These calculated values have been blurred a little, so none is exact

{"compound": "IGZO", "space_group": "#10", "system": "W_In-F_O, ordered arrangement of the alloy atoms", "method": "approximate HSE", "E_b (F_O[1+] + W_In[2+] ⇌ (F_O–W_In)[3+], positive if bound) [eV]": -0.68}